README: all listed values are machine-learned estimates of what the stated method would give and should not be cited as calculations or measurements. Some random noise has been added.

[ML-estimated r2SCAN meta-GGA] The dopant segregation energy (best interface site relative to the semiconductor interior, negative if the interface is preferred) for Zn substituting for Si at the interface that Si(111) forms with PdGe (remark: an idealized interface) is -2.66 eV.
System: the Zn interstitial at the interface of Os on Si(001) (remark: an idealized interface); functional: ML-estimated r2SCAN meta-GGA; segregation energy (final minus initial energy as the dopant leaves the semiconductor interior for the best interface site): -2.3 eV.
What does ML-estimated r2SCAN meta-GGA give for the interfacial segregation energy of one Te atom in place of a host Si atom at the interface of MoNi4 on Si(111) (remark: an idealized interface)? -1.9 eV.
This section concerns an interface between Ti3Ga and Si(111) containing a single Ta interstitial (remark: an idealized interface), whose bulk-to-interface segregation energy in ML-estimated r2SCAN meta-GGA is -3.50 eV.
Here the segregation energy (energy change on moving the dopant from inside the semiconductor to its most stable interface site) for Bi occupying one Si site at the buried interface of Zr5Ge3-covered SiGe(001) (remark: an idealized interface) is given by ML-estimated r2SCAN meta-GGA as -2.09 eV.
The ML-estimated r2SCAN meta-GGA interface segregation energy (referenced to the dopant inside the semiconductor, negative if the best interface site attracts it) for an interface between PtGe2 and Ge(001) containing an interstitial W atom (remark: an idealized interface) is -3.0 eV.
For one Cl atom in an interstitial position at the interface of WSi2 on SiGe(001) (remark: an idealized interface), we find the ML-estimated r2SCAN meta-GGA interface segregation energy (referenced to the dopant inside the semiconductor, negative if the best interface site attracts it) to be about -3.62 eV.
The ML-estimated r2SCAN meta-GGA segregation energy (negative when the best interface site is more stable than a site inside the semiconductor) for a single Sn atom replacing Si at the Mo (bcc)/Si(001) interface (remark: an idealized interface) is about -0.40 eV.
The value we adopt for the ML-estimated r2SCAN meta-GGA segregation energy per dopant atom of S occupying one Si site at the junction of a-Al0.6Nd0.4O1.5 and Si(001) (remark: an idealized interface; a learned potential made the glass) is -0.91 eV.
Entry for a single Ru interstitial in the interfacial region of Ga/Si(111) (remark: an idealized interface): ML-estimated r2SCAN meta-GGA energy of segregation (dopant at the optimal interface site minus dopant in the semiconductor) = -1.8 eV.
Turning to a substitutional Sb atom located at the Si(001)/V3Ge (relaxed from COD 1538974) boundary (remark: an idealized interface), the ML-estimated r2SCAN meta-GGA dopant segregation energy (best interface site relative to the semiconductor interior, negative if the interface is preferred) amounts to -0.7 eV.
If you need the segregation energy (negative when the best interface site is more stable than a site inside the semiconductor) for Fe at an interstitial site at the interface between Nb and Ge(001) (remark: an idealized interface), ML-estimated r2SCAN meta-GGA gives -2.4 eV.
